Zr$_5$TiN$_6$ [P$\bar{3}$m1, #164] by ML-DFT (r2SCAN) → resistivity ρ at 300 K 21.9 micro-ohm cm